Q: What does ML-r2SCAN meta-GGA give for ScW on top of amorphous silica (remark: a learned potential made the glass)?
A: The unrelaxed work of adhesion is 3.22 J/m^2.

Q: What does ML-r2SCAN meta-GGA give for Cd3Hf on top of amorphous hafnium oxide, with 2 interfacial O atoms per nm² (remark: a learned potential made the glass)?
A: The unrelaxed work of adhesion is 2.73 J/m^2.